Task: estimate the ML-r²SCAN+rVV10 result for the Al_Au + Au_Al antisite pair in tetragonal AuAl5S8 (P-42m) (charge: 0).
Answer: energy cost of swapping two nearby atoms 0.03 eV

Q: What does ML-r2SCAN meta-GGA give for the Ni_Si + Si_Ni antisite pair in orthorhombic Ni4Si3 (Pnma) (charge: 0)?
A: The energy cost of swapping two nearby atoms is 1.88 eV.